Estimated by a model fitted to DFT

## Cu2O, Ru(i), q = +1, cuprite
ML-predicted HSE06 results
activation energy for migration: 0.99 eV

## polar orthorhombic HfO2, As(i), q = +3
ML-predicted HSE06 results
long-range migration barrier: 2.17 eV

## Ga2O3 (C2/m), Al migration by the interstitial mechanism, β-phase, charge +1
ML-predicted r2SCAN results
hopping barrier for long-range diffusion: 1.02 eV

## Sc2O3 (Ia-3), Hf interstitial carrying total charge +2, bixbyite
ML-estimated r2SCAN results
long-range migration barrier: 2.17 eV

## ZnS (F-43m), F migration by the interstitial mechanism, zinc-blende, charge -1
ML-estimated HSE06 results
long-range migration barrier: 1.21 eV

## bixbyite In2O3, Ni_int, q = +3
ML-estimated r2SCAN results
migration barrier: 1.15 eV

## HfSiO4 (I41/amd), Bi migration by the interstitial mechanism, zircon-type, charge +3
surrogate r2SCAN results
migration barrier: 0.91 eV

## C (Fd-3m), interstitial chromium diffusion, diamond-cubic, charge +1
ML-r2SCAN results
rate-limiting migration barrier: 2.05 eV

## ZrSiO4 (I41/amd), As_i carrying total charge +1, zircon-type
surrogate r2SCAN results
migration barrier: 0.64 eV

## InGaZnO4, W on interstitial sites [+2], ordered crystalline
ML-r2SCAN results
migration barrier: 1.03 eV

## ZnTe, Sr on Zn moving with a neighbouring V_Zn carrying total charge -2, zinc-blende
estimated r2SCAN results
energy barrier for diffusion (excluding formation): 1.61 eV

## ZrO2 (P42/nmc), Ga migration by the vacancy mechanism, tetragonal, on O's site, paired with a vacancy of O, charge -1
estimated r2SCAN results
hopping barrier for long-range diffusion: 2.77 eV

## Si (Fd-3m), +2 state of Be_Si with a neighbouring V_Si, diamond-cubic
surrogate r2SCAN results
migration barrier: 1.47 eV

## Al2O3 (C2/m), C on interstitial sites with charge +2, θ-phase
ML-predicted r2SCAN results
migration barrier: 1.2 eV

## SiC (F-43m), 0 state of Hf on interstitial sites, 3C
ML-HSE06 results
migration barrier: 1.63 eV

## CaF2, +2 state of Zr interstitial, fluorite-type
estimated r2SCAN results
migration barrier: 2.24 eV

## GaN (P63mc), Ni migration by the vacancy mechanism, wurtzite, on Ga's site, paired with a vacancy of Ga, charge -2
estimated HSE06 results
hopping barrier for long-range diffusion: 2.33 eV

## Si2N2O, Bi_int in the +1 charge state, orthorhombic
ML-HSE06 results
long-range migration barrier: 0.97 eV

## zinc-blende BAs, +3 state of Lu on interstitial sites
ML-estimated r2SCAN results
diffusion barrier: 2.37 eV

## GeO2 (P3121), boron migration by the interstitial mechanism, α-quartz, charge -1
ML-predicted r2SCAN results
migration barrier: 2.18 eV

## Cu, Cu-site B with an adjacent Cu vacancy, fcc
ML-estimated r2SCAN results
migration energy: 0.87 eV

## rhombohedral LiTaO3, Ar on interstitial sites in the 0 charge state
ML-predicted HSE06 results
migration energy: 1.11 eV

## AlN, +4 state of S substituting N and migrating via a N vacancy, wurtzite
ML-estimated r2SCAN results
long-range migration barrier: 2.83 eV

## anatase TiO2, interstitially diffusing Ru in the +3 charge state
estimated HSE06 results
activation energy for migration: 1.47 eV

## SiO2 (P3221), interstitial H atoms with charge -1, α-quartz
estimated r2SCAN results
energy barrier for diffusion (excluding formation): 0.75 eV

## GaSb (F-43m), vacancy-mediated cadmium diffusion, zinc-blende, on Ga's site, paired with a vacancy of Ga, charge 0
ML-predicted HSE06 results
migration enthalpy: 1.69 eV

## CdTe, vanadium hopping between interstitial positions, q=+3
estimated DFT (r2SCAN) results
migration barrier: 0.95 eV

## Y3Al5O12 (Ia-3d), vacancy-mediated Cl diffusion, garnet, on O's site, paired with a vacancy of O, charge +1
ML-r2SCAN results
migration energy: 3.8 eV

## Rh (Fm-3m), Pt hopping via vacancies, fcc, on Rh's site, paired with a vacancy of Rh
ML-predicted r2SCAN results
long-range migration barrier: 1.9 eV

## WS2 (P63/mmc), diffusing Sb interstitials [-1], bulk 2H
ML-predicted HSE06 results
migration barrier: 0.97 eV

## Ge (Fd-3m), Ta migration by the interstitial mechanism, diamond-cubic, charge +1
surrogate r2SCAN results
energy barrier for diffusion (excluding formation): 1.57 eV

## rhombohedral LaAlO3, interstitial H atoms carrying total charge +1
ML-estimated r2SCAN results
migration barrier: 0.49 eV